These calculated values have been blurred a little, so none is exact.

The grain boundary segregation free energy that approximate r2SCAN assigns to In in the Rh matrix (T = 500 K) is -0.56 eV.
When the La/BP(110) interface (remark: this method failed a lab check: a barrier's change between two contacts on one III–V crystal; this method failed a lab check: a barrier's change between two nitrides or other such compounds on Si or Ge) is treated with approximate r²SCAN with HSE06 band edges, the n-SBH is 1.28 eV.
Q: What is the approximate HSE06 interfacial segregation energy relative to bulk GaAs for tellurium substituted for arsenic at the interface of In0.25Ga0.75As grown on GaAs(001) (impurity sheet density 1.56×10¹⁴ cm⁻²)? A: -0.06 eV.
The highest transition-state energy among solute hops that approximate r2SCAN assigns to vacancy-assisted diffusion of substitutional Re on Ti sites in C54 TiSi2 (remark: In r2SCAN the search met a form with two or more host atoms on other elements' sites, 1.6 eV under the path's top) is about 5.26 eV.
For the Hf–Hf complex (Hf_Ge–Hf_Ge) in alpha-quartz GeO2 (P3_121), the complex binding energy (energy released on pairing) for neutral pair from neutral constituents at the approximate HSE06 level of theory is about -0.10 eV.
Approximate r2SCAN | Si in place of Ga at the interface of InAs on GaSb(001) (1.33×10¹⁴ per cm²) | interfacial segregation energy relative to bulk GaSb | -0.1 eV
Q: What is the approximate HSE06 complex binding energy (energy released on pairing) for neutral pair from neutral constituents for W on Hf's site next to interstitial O in HfZrO4 (Pc, an ordered alloy)? A: about 2.6 eV.
For the Y–P complex (Y_Hf–P_Si) in zircon-type HfSiO4, approximate r2SCAN gives the complex binding energy (energy released on pairing) for P_Si• + Y_Hf′ → (P_Si-Y_Hf)× as 0.34 eV.
At the approximate r²SCAN+rVV10 with HSE06 band edges level, the n-SBH for P63/mmc Er(0001) on P63mc AlN(0001)A (remark: this method failed a lab check: a barrier's change between two metals on one substrate; 4f levels left out) is about 2.9 eV.
The value we adopt for the approximate HSE06 complex binding energy (energy released on pairing) for neutral pair from neutral constituents of the H–Mg complex (H_i–Mg_Al) in α-Al2O3 is about 6.31 eV.
Method: approximate r²SCAN with HSE06 band edges; property: n-SBH; structure: the W/H-terminated diamond(110) interface (remark: this method failed its lab check); value: 4.83 eV.
For sample 3 of the contact of amorphous Pt0.50Si0.50 on silicon with Si replaced by P at plane 3, site 1 (4 Si neighbours), the electron barrier height shift expected from approximate r²SCAN (Ansatz, on VASP's structure) is about -0.7 eV.
